Task: estimate the ML-r2SCAN result for Ti6Co5Ga (Immm).
Answer: shear modulus μ 82 GPa

Task: estimate the ML-r2SCAN result for IrPd4In19Cu8 (Cmmm).
Answer: shear modulus μ 33.6 GPa

Task: estimate the ML-r2SCAN+rVV10 result for CoFeSe3 (R3c).
Answer: shear modulus μ 52 GPa

Q: What does ML-r2SCAN give for Al7V24BO72 (P-1)?
A: The shear modulus μ is 37.6 GPa.

Q: What does ML-r2SCAN+rVV10 give for Ca3MgN2 (C2/m)?
A: The shear modulus μ is 20.2 GPa.

Task: estimate the ML-r2SCAN result for LaRuRhB2C (I-4m2).
Answer: shear modulus μ 78 GPa

Q: What does ML-r2SCAN give for Sm4Gd2Sc3As9 (P6_3/mmc)?
A: The shear modulus μ is 50 GPa.

Q: What does ML-r2SCAN give for BaY2Rh9 (R-3m)?
A: The shear modulus μ is 51 GPa.

Q: What does ML-r2SCAN give for ThAs (C2/m)?
A: The shear modulus μ is 47.4 GPa.

Q: What does ML-r2SCAN+U give for MnSiO4 (I4_1md)?
A: The shear modulus μ is 170 GPa.

Task: estimate the ML-r2SCAN result for W6AgTe (Cmcm).
Answer: shear modulus μ 55 GPa

Task: estimate the ML-r2SCAN+rVV10 result for C14H18N4Se2 (P-1).
Answer: shear modulus μ 5.2 GPa

Q: What does ML-r2SCAN give for Pr2ScGaO6 (P2_1/c)?
A: The shear modulus μ is 86 GPa.

Task: estimate the ML-r2SCAN result for TmAuP (P6_3/mmc).
Answer: shear modulus μ 44.9 GPa

Q: What does ML-r2SCAN give for ScTa4Ti7CuOs2 (P4/nmm)?
A: The shear modulus μ is 60 GPa.

Q: What does ML-r2SCAN+rVV10 give for NaIr3Pd2Ga2 (P4mm)?
A: The shear modulus μ is 60 GPa.